Estimates for ideal, clean interfaces

## cubic SrTiO$_{3}$(100) deposited on orthorhombic PbCl$_{2}$(100)
estimated r2SCAN+rVV10 results
work of separation: 0.45 J/m²

## hexagonal V$_{2}$AlC(10$\bar{1}$0) deposited on cubic TiRu(100)
estimated r2SCAN+rVV10 results
work of separation: 3.01 J/m²

## cubic ThN(111) deposited on tetragonal W$_{2}$B(101)
estimated r2SCAN+rVV10 results
work of separation: 3.89 J/m²

## α-MoGe$_{2}$(101) deposited on tetragonal Nb$_{5}$Ge$_{3}$(211)
estimated r2SCAN+rVV10 results
work of separation: 3.31 J/m²

## monoclinic As2S3(010) on rhombohedral RbLaS2(0001)
estimated r2SCAN+rVV10 results
work of separation: 0.26 J/m²

## tetragonal WSi$_{2}$(001) deposited on hexagonal Nd(0001)
estimated r2SCAN+rVV10 results
work of separation: 3.43 J/m²

## trigonal Ti$_{6}$O(10$\bar{1}$0) deposited on trigonal CaMg$_{2}$N$_{2}$(0001)
estimated r2SCAN+rVV10 results
remark: this method failed a lab check: work of separation
work of separation: 2.27 J/m²

## tetragonal TaMoN(001) deposited on orthorhombic Hf$_{3}$AlN(001)
estimated r2SCAN+rVV10 results
work of separation: 2.7 J/m²

## Ta$_{2}$Si(101)/Ir(111) interface
estimated r2SCAN+rVV10 results
remark: this method has passed no lab check, and failed one on pairs that react
work of separation: 5.07 J/m²

## orthorhombic Pd$_{7}$Se$_{4}$(110) deposited on cubic MgAu(110)
estimated r2SCAN+rVV10 results
work of separation: 2.14 J/m²

## cubic RuAl(100) deposited on rhombohedral Sr$_{2}$NI(0001)
estimated r2SCAN+rVV10 results
remark: this method failed a lab check: work of separation
work of separation: 0.9 J/m²

## B2 TiRe(110) deposited on fcc Co(111)
estimated r2SCAN+rVV10 results
work of separation: 5.14 J/m²

## orthorhombic ZrPtGe(100) deposited on orthorhombic Ni$_{3}$B(011)
estimated r2SCAN+rVV10 results
work of separation: 4.3 J/m²

## fcc Co(111) deposited on rhombohedral CrBr$_{3}$(0001)
estimated r2SCAN+rVV10 results
remark: this method failed a lab check: work of separation
work of separation: 0.39 J/m²

## P4/mcc NbTe4(100) on P63/mmc Tc(0001)
estimated r2SCAN+rVV10 results
work of separation: 1.66 J/m²

## cubic AlP(110) deposited on cubic KZnF$_{3}$(100)
estimated r2SCAN+rVV10 results
work of separation: 1.62 J/m²

## monoclinic MgWO$_{4}$(010) deposited on tetragonal BaAu$_{2}$O$_{4}$(110)
estimated r2SCAN+rVV10 results
work of separation: 0.73 J/m²

## Fm-3m NbN(100) on I41/amd Zr9S2(001)
estimated r2SCAN+rVV10 results
work of separation: 3.21 J/m²

## orthorhombic Pd$_{3}$B(001) deposited on B2 TbMg(100)
estimated r2SCAN+rVV10 results
work of separation: 3.49 J/m²

## B-terminated AlB$_{2}$(0001)/Os(0001) interface
estimated r2SCAN+rVV10 results
remark: this method has passed no lab check, and failed one on pairs that react
work of separation: 3.97 J/m²

## Pnma Co2Si(001) on P63/mmc Pm(0001)
estimated r2SCAN+rVV10 results
work of separation: 3.44 J/m²

## β′-TaRu(111) deposited on tetragonal Sr$_{4}$P$_{2}$O(101)
estimated r2SCAN+rVV10 results
remark: this method failed a lab check: work of separation
work of separation: 1.92 J/m²

## cubic HfC(100) deposited on monoclinic TaSb$_{2}$(20$\bar{1}$)
estimated r2SCAN+rVV10 results
work of separation: 1.05 J/m²

## B2 HoRh(111) deposited on hexagonal WS$_{2}$(0001)
estimated r2SCAN+rVV10 results
remark: this method failed a lab check: work of separation
work of separation: 1.3 J/m²

## cubic CoSi$_{2}$(110) deposited on orthorhombic In$_{4}$Te$_{3}$(010)
estimated r2SCAN+rVV10 results
remark: this method failed a lab check: work of separation
work of separation: 0.96 J/m²

## hexagonal TaB$_{2}$(0001) deposited on tetragonal CoSn$_{2}$(101)
estimated r2SCAN+rVV10 results
work of separation: 3.51 J/m²

## P21/c Sr2B2O5(001) on P42/m PdS(110)
estimated r2SCAN+rVV10 results
work of separation: 0.44 J/m²

## hexagonal Mg(10$\bar{1}$0) deposited on rhombohedral NaHF$_{2}$(01$\bar{1}$2)
estimated r2SCAN+rVV10 results
remark: this method failed a lab check: work of separation
work of separation: 0.44 J/m²

## Fd-3m LaRu2(110) on P2/c InTaO4(110)
estimated r2SCAN+rVV10 results
remark: this method failed a lab check: work of separation
work of separation: 2.65 J/m²

## cubic SrMg(111) deposited on cubic BaSnO$_{3}$(110)
estimated r2SCAN+rVV10 results
remark: this method failed a lab check: work of separation
work of separation: 2.46 J/m²

## P63/mmc Tm(0001) on P63/mmc BaAgSb(0001)
estimated r2SCAN+rVV10 results
remark: this method failed a lab check: work of separation
work of separation: 1.02 J/m²

## P63mc MoN(10-11) on Fm-3m Au(100)
estimated r2SCAN+rVV10 results
work of separation: 2.47 J/m²